Values estimated by a neural network for real and hypothetical materials (not first-principles results)

According to ML-r2SCAN+rVV10 with HSE06 band edges, a Cl atom occupying a S lattice site in RbDyS₂ (R-3m) (remark: further charges may be stable; 4f levels left out) has a transition level above valence band (+1/0) of 3.1 eV. According to ML-r2SCAN+rVV10 with HSE06 band edges, Se on Mg's site in MgGa2Se4 (Pbam) (remark: further charges may be stable) has a transition level above valence band (+1/0) of 0.6 eV. At the ML-r2SCAN+rVV10 with HSE06 band edges level, a Fe atom occupying a Mg lattice site in AgMg₂InTe₄ (I-42m) (remark: further charges may be stable) shows a transition level above valence band (+1/0) of 0.4 eV. According to ML-r2SCAN with HSE06 band edges, interstitial Ga in ZnGa₂S₄ (I-4) (remark: further charges may be stable) has a transition level above valence band (+1/0) of 3.2 eV.